# ML estimates for known or invented materials

Co5 Li1 S8 (F-43m), T = 300 K | ML-r²SCAN | lattice thermal conductivity without isotope scattering 19 W/(m·K)
I12 Mo7 Ru1 (R-3) | ML-r²SCAN | lattice contribution to the thermal conductivity at 300 K (directional average, single isotope per element, r2SCAN + BTE) 0.7 W/(m·K)
Mg5(O2)(AsO4)3 (P63/m), at 300 K | ML-r²SCAN | lattice thermal conductivity without isotope scattering 3.0 W/(m·K)
chalcopyrite lithium aluminum telluride | ML-r²SCAN | lattice contribution to the thermal conductivity at 300 K (directional average, single isotope per element, r2SCAN + BTE) 7 W/(m·K)
Er1 Na1 Se2 (R-3m), T = 300 K | ML-r2SCAN+rVV10 | lattice thermal conductivity without isotope scattering 4 W/(m·K)
K1 S8 V5 (Cm), temperature: 300 | ML-r²SCAN | lattice contribution to the thermal conductivity at 300 K (directional average, single isotope per element, r2SCAN + BTE) 4 W/(m·K)
C1 Ga2 S1 (I-42d), temperature: 300 | ML-r²SCAN | lattice contribution to the thermal conductivity at 300 K (directional average, single isotope per element, r2SCAN + BTE) 31 W/(m·K)
Ba1 Ge1 Mg1 Te4 (I-4) | ML-r2SCAN+rVV10 | lattice contribution to the thermal conductivity at 300 K (directional average, single isotope per element, r2SCAN + BTE) 0.7 W/(m·K)
Sn4ZnO5 (Pna21) | ML-r²SCAN | lattice contribution to the thermal conductivity at 300 K (directional average, single isotope per element, r2SCAN + BTE) 2.5 W/(m·K)
Co1 Mg1 O4 Rh1 (P4$_1$22), T = 300 K | ML-r2SCAN+U | lattice thermal conductivity without isotope scattering 35 W/(m·K)
CdIn2O4 (P-42m), at 300 K | ML-r2SCAN+rVV10 | lattice thermal conductivity without isotope scattering 12 W/(m·K)
Al3 Ga1 In4 O16 Zn4 (P3$_2$21) | ML-r²SCAN | lattice contribution to the thermal conductivity at 300 K (directional average, single isotope per element, r2SCAN + BTE) 9 W/(m·K)
Tm2Zn3Cd12Te19 (P6122), at 300 K | ML-r2SCAN+rVV10 | lattice thermal conductivity without isotope scattering 0.9 W/(m·K)
Al1 Ga1 P2 (R3m), temperature: 300 | ML-r2SCAN+rVV10 | lattice contribution to the thermal conductivity at 300 K (directional average, single isotope per element, r2SCAN + BTE) 61 W/(m·K)
Ba3LaBGeO8 (P21) | ML-r²SCAN | lattice contribution to the thermal conductivity at 300 K (directional average, single isotope per element, r2SCAN + BTE) 1.0 W/(m·K)
As1 Ba5 K1 O2 Si1 (Pmc2$_1$) | ML-r²SCAN | lattice contribution to the thermal conductivity at 300 K (directional average, single isotope per element, r2SCAN + BTE) 0.9 W/(m·K)
YS2 (P21/c), at 300 K | ML-r²SCAN | lattice thermal conductivity without isotope scattering 2.8 W/(m·K)
Bi1 La2 Mg4 Nb1 O12 (P2$_1$/c) | ML-r2SCAN+rVV10 | lattice contribution to the thermal conductivity at 300 K (directional average, single isotope per element, r2SCAN + BTE) 3.2 W/(m·K)
Mn2 Pa1 S6 Tl3 (C2/m) | ML-r2SCAN+rVV10 | lattice contribution to the thermal conductivity at 300 K (directional average, single isotope per element, r2SCAN + BTE) 0.9 W/(m·K)
YPdF7 (P21/c), at 300 K | ML-r²SCAN | lattice thermal conductivity without isotope scattering 2.3 W/(m·K)
Mg5 S1 Se3 Te1 (R-3m), T = 300 K | ML-r²SCAN | lattice thermal conductivity without isotope scattering 3 W/(m·K)
Cd1 S2 Zn1 (Pbca) | ML-r²SCAN | lattice contribution to the thermal conductivity at 300 K (directional average, single isotope per element, r2SCAN + BTE) 6 W/(m·K)
Ag2GaAlO4 (I-4), at 300 K | ML-r²SCAN | lattice thermal conductivity without isotope scattering 1.1 W/(m·K)
Cs1 K1 S1 Si1 Te2 (P-1), T = 300 K | ML-r2SCAN+rVV10 | lattice thermal conductivity without isotope scattering 0.4 W/(m·K)
H1 O2 Tl1 (Pnma), T = 300 K | ML-r²SCAN | lattice thermal conductivity without isotope scattering 6 W/(m·K)
Al1 C3 Na1 O8 (P-1), T = 300 K | ML-r²SCAN | lattice thermal conductivity without isotope scattering 3.1 W/(m·K)
Ni1 O6 Sc2 Ti1 (R3), T = 300 K | ML-r²SCAN | lattice thermal conductivity without isotope scattering 9 W/(m·K)
tribarium diantimonide (Ba$_3$Sb$_2$) (Ia-3) | ML-r²SCAN | lattice contribution to the thermal conductivity at 300 K (directional average, single isotope per element, r2SCAN + BTE) 1.1 W/(m·K)
Ag2 Cd1 S4 Si1 (P4$_2$/mcm) | ML-r2SCAN+rVV10 | lattice contribution to the thermal conductivity at 300 K (directional average, single isotope per element, r2SCAN + BTE) 0.6 W/(m·K)
In3 S3 Tl1 (Pnnm), temperature: 300 | ML-r2SCAN+rVV10 | lattice contribution to the thermal conductivity at 300 K (directional average, single isotope per element, r2SCAN + BTE) 1.1 W/(m·K)
Ba2Sr3Ca3Si2Ge2 (Pmmm), at 300 K | ML-r²SCAN | lattice thermal conductivity without isotope scattering 1.3 W/(m·K)
Ag10 Be3 Ge3 Sn2 Te18 (P-1), temperature: 300 | ML-r²SCAN | lattice contribution to the thermal conductivity at 300 K (directional average, single isotope per element, r2SCAN + BTE) 0.5 W/(m·K)